Estimates, from a fitted model

Columns: ML-estimated formation enthalpy [eV/atom]; ML-estimated thermal conductivity [W/(m K)]
AgCrSrPO6: -2.38, 1.6
CoI3: -0.26, 1.1
Mn2TiAl: -0.39, 17
Pb3Ga5: 0.01, 12
LaKCs2Br6: -2.18, 0.53
GeSb2Se4: -0.29, 0.74
Co0.96Rh0.04Ge: -0.22, 9
Cu3Ca (No. 221): -0.09, 80
Ga4Ba3Se9: -1.42, 0.9
Ru6MnO13: -1.22, 9
Rb2NaGdCl6: -2.43, 1.0
BaBr2H12O6: -1.27, 1.3
GaSeS: -0.68, 1.8
NiB4: -0.13, 41
BiAg3Na2S4: -0.53, 0.40
Mo0.89Pt1.11: -0.31, 23
K2FeTeS5: -0.75, 1.1
TaCs2I6: -1.18, 0.42
Al2Ni (No. 205): -0.46, 80
PdNa2S2: -0.97, 2.1
SrH2O2: -2.01, 8
PbBr4: -0.56, 0.55
PPt5Cu: -0.25, 26
NiPb: -0.04, 39
MgW0.9S0.1O4 (No. 13): -2.57, 4.0
CsAs10: -0.12, 1.4
CoY: -0.17, 14
NaSb2: -0.26, 1.5
NiZn9Ca: -0.21, 38
K3Li(MoO4)2: -2.23, 1.7
BeGa3: -0.03, 49
H2SeO3: -0.89, 1.8